Estimates for ideal, clean interfaces

surrogate r²SCAN+rVV10 run on Pm-3m YB6(110) on Pm-3m TlBr(110) (remark: this method failed a lab check: work of separation) finished: interface separation energy = 1.14 J/m^2
surrogate r²SCAN+rVV10 run on LaCu2 (10-11)/Ho (0001) junction finished: interface separation energy = 2.41 J/m^2
surrogate r²SCAN+rVV10 run on NaInS2 (10-14)/PbZrO3 (100) junction finished: interface separation energy = 0.7 J/m^2
surrogate r²SCAN+rVV10 run on TiTe2 (0001)/Nb3Sn (111) junction finished: interface separation energy = 1.84 J/m^2
surrogate r²SCAN+rVV10 run on Fm-3m Co2MnGe(110) on Cc Ga2Se3(010) (remark: this method failed a lab check: work of separation) finished: interface separation energy = 1.52 J/m^2
surrogate r²SCAN+rVV10 run on ScNbO4 (010)/HfO2 (010) (Pbca) junction finished: interface separation energy = 2.95 J/m^2
surrogate r²SCAN+rVV10 run on Ti2C (100)/Sn (100) junction finished: interface separation energy = 2.37 J/m^2
surrogate r²SCAN+rVV10 run on Pmn21 WTe2(001) on F-43m GaN(110) (remark: this method failed a lab check: work of separation) finished: interface separation energy = 0.45 J/m^2
surrogate r²SCAN+rVV10 run on HfS2 (0001)/Na2Se (111) junction finished: interface separation energy = 0.31 J/m^2
surrogate r²SCAN+rVV10 run on NbRh3 (111)/Cu3Au (111) junction finished: interface separation energy = 4.17 J/m^2
surrogate r²SCAN+rVV10 run on TaN (10-10) (P-62m)/LaZn (110) junction finished: interface separation energy = 3.85 J/m^2
surrogate r²SCAN+rVV10 run on P-3m1 TiTe2(0001) on Fd-3m C(111) (remark: this method failed a lab check: work of separation) finished: interface separation energy = 1.29 J/m^2
surrogate r²SCAN+rVV10 run on Na (110)/TaSi2 (11−21) (C40 type) interface (remark: this method has passed no lab check, and failed one on pairs that react) finished: work of interfacial separation per unit area = 1.29 J/m^2
surrogate r²SCAN+rVV10 run on Cr2AlC (0001)/ZnSnSb2 (110) junction (remark: this method failed a lab check: work of separation) finished: interface separation energy = 2.74 J/m^2
surrogate r²SCAN+rVV10 run on Pnma Nb2C(011) on Cmcm YGe3(010) finished: interface separation energy = 3.04 J/m^2
surrogate r²SCAN+rVV10 run on Im-3m Ta(100) on P6/mmm YGa2(10-11) finished: interface separation energy = 2.83 J/m^2
surrogate r²SCAN+rVV10 run on LuRh2 (110)/Sc2S3 (001) junction (remark: this method failed a lab check: work of separation) finished: interface separation energy = 1.98 J/m^2
surrogate r²SCAN+rVV10 run on Cd (0001)/Hf-terminated SrHfO3 (101) (orthorhombic perovskite type) interface (remark: this method failed a lab check: a work of adhesion's change between two substrates) finished: work of interfacial separation per unit area = 0.69 J/m^2
surrogate r²SCAN+rVV10 run on YGa2 (10-11)/AlInP2 (100) [zincblende (110)] junction (remark: this method failed a lab check: work of separation) finished: interface separation energy = 1.54 J/m^2
surrogate r²SCAN+rVV10 run on TiS2 (0001)/ZnTe (110) junction finished: interface separation energy = 0.23 J/m^2
surrogate r²SCAN+rVV10 run on R-3c Fe2O3(01-12) on Pna21 CdP2(010) finished: interface separation energy = 0.74 J/m^2
surrogate r²SCAN+rVV10 run on TbZn (111)/Hf3Te2 (001) junction finished: interface separation energy = 1.42 J/m^2
surrogate r²SCAN+rVV10 run on Ag (100)/Bi2GeO5 (110) junction (remark: this method failed a lab check: work of separation) finished: interface separation energy = 0.71 J/m^2
surrogate r²SCAN+rVV10 run on LaOCl (001)/Cu2CdSnS4 (001) junction finished: interface separation energy = 0.41 J/m^2